# Learned estimates of DFT results for real and hypothetical materials (not first-principles results)

ML-r2SCAN+rVV10 gives two-layer CdSn2O2Cl2 (remark: this method failed a lab check) a W_sep of 0.34 J m⁻². ML-r2SCAN+rVV10 gives two-layer Al2S3 (remark: this method failed a lab check) a W_sep of 0.32 J m⁻². ML-r2SCAN+rVV10 predicts that two-layer TaSe3 (remark: this method failed a lab check) has a W_sep of 0.38 J m⁻². ML-r2SCAN+rVV10 predicts that two-layer VPS3 (remark: this method failed a lab check) has a W_sep of 0.26 J m⁻².